Output of a DFT surrogate for possibly hypothetical materials

Compound & Symmetry & Functional & Result \\
\hline
ZnYGaTeS$_3$ & P1, No. 1 & ML-r2SCAN+rVV10 and r2SCAN & maximum e$_{31}$,f 0.344 C/m² \\
Pm-3m CsPbCl3(100) on R3m GeTe(11-20), fit 2 & - & ML-r2SCAN+rVV10 & potential step due to the interface dipole -0.41 eV \\